A fitted model's guesses for known or invented materials

Re(0001)/BeAl2O4(101) stack; ML-r²SCAN+rVV10 with HSE06 band edges; Schottky barrier to the conduction band: 4.55 eV
monoclinic Na2Si2O5 (P2/c); ML-r²SCAN; average linear thermal expansivity at T = 300 K: 14.7 10⁻⁶/K
glassy Ge0.37Te0.32S0.31; ML-r²SCAN+rVV10 (remark: a learned potential made the glass); E-modulus: 22.6 GPa
trigonal Na2HfF6 (P-3m1), (0001)-oriented surface; ML-r²SCAN; valence band maximum below the vacuum level: 9.17 eV
rhombohedral SrGaSbO (R-3c); ML-r²SCAN; average electron effective mass: 0.28 m0
orthorhombic MgRhCuIn (Pmmm), (1 1 0)-oriented surface; ML-r²SCAN; workfunction: 4.09 eV
tetragonal LaY12In3 (P4/mmm); ML-r²SCAN; predicted E_gap: 0.00 eV
BaTi2O5 (C2); ML-r²SCAN; r2SCAN electronic dielectric constant: 4.99
glassy Ge0.23Sb0.21Se0.33S0.23; ML-r²SCAN+rVV10 (remark: a learned potential made the glass); E-modulus: 21.7 GPa
orthorhombic La2ZrO5 (Pnma), lanthanum–zirconium anti-site defect pair, charge: 0; ML-r²SCAN; close anti-site pair energy: 1.86 eV
tetragonal LaSCl (P4/nmm); ML-HSE06; predicted E_gap: 2.79 eV
tetragonal Ba2Co5O9 (P4/mmm), (1 1 1)-oriented surface; an ML model of the study of adsorption in HSE06 (starting from r²SCAN's structures); HSE06-calculated hydrogen adsorption energy ΔE_H: -1.60 eV
monolayer BiOBr on Ti(11-20); ML-r²SCAN+rVV10; rigid work of separation: 1.77 J m⁻²
amorphous Sc2Zr2O7 on GaAs; ML-r²SCAN with hybrid band edges, after melting in r²SCAN (remark: this method failed a lab check); conduction band offset (Sc2Zr2O7 relative to GaAs): 1.74 eV
orthorhombic Na4Zn(NH2)6 (C2221); ML-r²SCAN; static relative permittivity: 6.26
glassy Ge0.66Te0.25S0.09; ML-r²SCAN+rVV10 (remark: a learned potential made the glass); E-modulus: 46.2 GPa
orthorhombic Sc2N3 (Pnma); ML-GGA-PBEsol; ΔHf: -1.40 eV atom⁻¹
glassy Si0.43Ca0.24B0.23Al0.1O1.595; ML-r²SCAN+rVV10 (remark: a learned potential made the glass); E-modulus: 62 GPa
Ti(10-10) (P63/mmc)/Cu2ZnSiTe4(001) (I-42m) Schottky contact; ML-r²SCAN+rVV10 with HSE06 band edges (remark: this method failed a lab check); Schottky barrier to the conduction band: 0.62 eV
monoclinic CuPd2F11 (C2); ML-r²SCAN+rVV10; predicted E_gap: 0.31 eV
amorphous Si52Sc29Ti12Al7 oxynitride with 37% N; ML-r²SCAN (remark: a learned potential made the glass); predicted band gap including tail states: 2.27 eV
Pbam Ru5Si3(010) on P63mc InN(10-10); ML-r²SCAN+rVV10 (remark: this method failed a lab check); work of separation: 2.78 J m⁻²
glassy Al0.44Te0.39Mg0.17O1.61; ML-r²SCAN (remark: a learned potential made the glass); predicted band gap including tail states: 2.92 eV
VTe2–single-layer ZrS2 interface; ML-r²SCAN+rVV10 with HSE06 band edges (remark: this method failed a lab check); Schottky barrier to the conduction band: 0.27 eV